These calculated values have been blurred a little, so none is exact.

According to approximate r2SCAN+rVV10 with HSE06 band edges, the n-type Schottky barrier height for In(101) on baddeleyite-structured ZrO₂(−111) equals about 1.23 eV.
Method: approximate r2SCAN+rVV10 with HSE06 band edges; property: n-type Schottky barrier height; structure: the ZrRu(110)/Ag₂O₃(010) interface (remark: this method failed a lab check: a barrier's change between two metals on one substrate); value: about 0.28 eV.
At the approximate r2SCAN with HSE06 band edges level, the n-type Schottky barrier height for MoSi2 on Si(001), with segregated Zr (remark: this method failed its lab check) is about 0.4 eV.
Approximate r2SCAN+rVV10 with HSE06 band edges | 1L-ZrS₃ on a ZrN(100) electrode (remark: the sheet didn't stay whole; this method failed a lab check: a barrier's change between two contacts, against spectra) | n-type Schottky barrier height | about -0.01 eV
With the approximate r2SCAN with HSE06 band edges functional, the n-type Schottky barrier height for Ca5Sb3 on SiGe(110) (remark: this method failed its lab check) works out to 0.9 eV.
Modelling the Ta₅Si₃(110)/RbCaF₃(110) interface (remark: this method failed a lab check: a barrier's change between two metals on one substrate) with approximate r2SCAN+rVV10 with HSE06 band edges, one finds that the n-type Schottky barrier height is about 2.40 eV.
In this work, the n-type Schottky barrier height for Fm-3m Al(111) on I-42m Zr3GeO8(101) (remark: this method failed a lab check: a barrier's change between two metals on one substrate) at the approximate r2SCAN+rVV10 with HSE06 band edges level is about 1.09 eV.
When the YB₂(11-20)/Cu₂CdGeSe₄(001) interface (remark: this method failed a lab check: a barrier's change between two metals on one substrate) is treated with approximate r2SCAN+rVV10 with HSE06 band edges, the n-type Schottky barrier height is -0.56 eV.
The table lists the approximate r2SCAN+rVV10 with HSE06 band edges n-type Schottky barrier height for the Ru₂B₃(10-12)/ScAlN₂(010) [wurtzite (10-10)] interface (remark: this method failed a lab check: a barrier's change between two metals on one substrate) as about 1.9 eV.
If you need the n-type Schottky barrier height for Pnma HfSi(110) on Fm-3m MnSe(100) (remark: this method failed a lab check: a barrier's change between two metals on one substrate), approximate r2SCAN+rVV10 with HSE06 band edges gives 1.2 eV.
In the case of the ScSb(100)/CaH₂(001) interface (remark: this method failed a lab check: a barrier's change between two metals on one substrate), the n-type Schottky barrier height from approximate r2SCAN+rVV10 with HSE06 band edges is about 1.91 eV.
Method: approximate r2SCAN+rVV10 with HSE06 band edges; property: n-type Schottky barrier height; structure: Ag(111) on Al2O3(11−20) (corundum structure); value: 2.63 eV.
